ML-DFT-r2SCAN predicts that SbP9(010) surface (P21/m) has a valence band maximum below the vacuum level of 5.50 eV.
ML-DFT-r2SCAN predicts that the (13-1) surface of Hf2CO6 (P21/c) has a valence band maximum below the vacuum level of 7.23 eV.